Rough figures, taken from calculations and perturbed at random

{"compound": "wurtzite GaN", "space_group": "P63mc", "system": "Li on Ga's site next to interstitial Be", "method": "approximate HSE06", "remark": "Li_Ga–Be_i(0) can rearrange into a lower defect; Li_Ga–Be_i(0) is lower with its parts further apart; Li_Ga–Be_i can rearrange into a lower defect", "depth of the +1/0 level below the CBM [eV]": 2.55}
{"compound": "diamond cubic Si", "space_group": "Fd-3m", "system": "As atom occupying a Si site next to a Se atom occupying a Si site", "method": "approximate HSE06", "remark": "at or just beyond a band edge in HSE06", "transition level above valence band (+2/+1) [eV]": -0.43}
{"compound": "monoclinic HfO2", "system": "1NN complex of the Nb-on-Hf substitution with a vacancy left by a missing O atom", "method": "approximate HSE06", "pair binding energy (Nb_Hf(+1) + v_O(+1) → Nb_Hf–v_O(+2)) [eV]": -0.27}
{"compound": "zircon-type ZrSiO4", "system": "substitutional Al on the Si sublattice next to a La_Zr substitution", "method": "approximate HSE06", "equilibrium binding energy at the host's own trapped electron's level [eV]": -0.22}